Machine-learning estimates, not calculations

| Formula | Functional | Remark | Work of separation [J/m2] |
|---|---|---|---|
| cubic Nb3Sn (110)/C49 ZrSi2 (010) interface | ML-predicted r2SCAN+rVV10 | - | 4.97 |
| bcc Cs (100)/CsCl-type TbZn (111) interface | ML-predicted r2SCAN+rVV10 | - | 0.78 |
| monoclinic NbSe3 (10-1)/bcc W (110) interface | ML-predicted r2SCAN+rVV10 | - | 1.83 |
| rhombohedral RbHoO2 (0001)/cubic Ge (111) interface | ML-predicted r2SCAN+rVV10 | - | 0.43 |
| orthorhombic ThS2 (100)/cubic Si (100) interface | ML-predicted r2SCAN+rVV10 | - | 1.42 |
| cubic ScPt (111)/tetragonal MnAl (001) interface | ML-predicted r2SCAN+rVV10 | - | 3.22 |
| P63/mmc Mo2GaC(10-10) on Ccce AuSn4(001) | ML-predicted r2SCAN+rVV10 | - | 1.44 |
| cubic Na2Se (111)/tetragonal Pr2O2Te (101) interface | ML-predicted r2SCAN+rVV10 | - | 0.68 |
| hexagonal BaAg5 (0001)/cubic MgPd (100) interface | ML-predicted r2SCAN+rVV10 | - | 2.43 |
| Fm-3m TaC(100) on P21/c Ba2Bi2O5(011) | ML-predicted r2SCAN+rVV10 | this method failed a lab check: work of separation | 1.2 |
| orthorhombic VB (010)/hexagonal YB2 (10-11) interface | ML-predicted r2SCAN+rVV10 | - | 3.92 |
| tetragonal WB (112)/rutile RuO2 (110) interface | ML-predicted r2SCAN+rVV10 | - | 2.78 |
| cubic AlAs (100)/tetragonal Ba2SnO4 (001) interface | ML-predicted r2SCAN+rVV10 | - | 1.43 |
| Pm-3m LaSn3(110) on Pnma Sb2S3(100) | ML-predicted r2SCAN+rVV10 | this method failed a lab check: work of separation | 0.76 |
| Heusler Co2MnGe (110)/orthorhombic HfGeTe4 (010) interface | ML-predicted r2SCAN+rVV10 | this method failed a lab check: work of separation | 1.17 |
| tetragonal Nb5Si3 (100)/B2 YAg (100) interface | ML-predicted r2SCAN+rVV10 | - | 3.16 |